CoFe(SbO4)2 [P1] by ML-r2SCAN+U -> spacing of the two lowest conduction bands in the spin channel of the CBM 0.06 eV
BaGdMnSeS2 [Cmcm] by ML-r2SCAN+rVV10 -> spacing of the two lowest conduction bands in the spin channel of the CBM 0.19 eV
ZnMnF5 [C2/c] by ML-r2SCAN+U -> spacing of the two lowest conduction bands in the spin channel of the CBM 1.01 eV
Ba2Fe2Co2SnGeO12 [C2/c] by ML-r2SCAN+U -> spacing of the two lowest conduction bands in the spin channel of the CBM 0.01 eV
Rb2USb2Se6 [C2/m] by ML-r2SCAN+rVV10 -> spacing of the two lowest conduction bands in the spin channel of the CBM 0.09 eV
Tl2CeLaS4 [P2/m] by ML-r2SCAN+rVV10 -> spacing of the two lowest conduction bands in the spin channel of the CBM 0.01 eV
Y3Sc3RuBr5F5 [P42/mmc] by ML-r2SCAN+rVV10 -> spacing of the two lowest conduction bands in the spin channel of the CBM 0.08 eV
LuMoO4Cl [P-62m] by ML-DFT-r2SCAN -> spacing of the two lowest conduction bands in the spin channel of the CBM 0.11 eV
CuInZrSe2S [Pnma] by ML-r2SCAN+rVV10 -> spacing of the two lowest conduction bands in the spin channel of the CBM 0.00 eV
Cs2RuBrCl5 [C2] by ML-r2SCAN+rVV10 -> spacing of the two lowest conduction bands in the spin channel of the CBM 0.00 eV
Tl2NpBr6 [P-31m] by ML-r2SCAN+rVV10 -> spacing of the two lowest conduction bands in the spin channel of the CBM 0.01 eV
Tl4Fe3CuBr6Cl7 [I4/mmm] by ML-r2SCAN+U+rVV10 -> spacing of the two lowest conduction bands in the spin channel of the CBM 0.03 eV